Machine-learning estimates for materials that may not exist (not calculations):

intermetallic MnIn₃ (#225)
functional: ML-r2SCAN+rVV10
G-modulus: 16.7 GPa

Y₃N₄H₃ (#225)
functional: ML-r2SCAN
estimated electronic band gap: 1.55 eV

Zr2Ba2C3 (C2/m), (001) surface
functional: ML-r2SCAN
meta-GGA (r2SCAN) adsorption energy for *F: -2.72 eV

Mg5Zn6 (P2)
functional: ML-r2SCAN
ΔHf: -0.06 eV atom⁻¹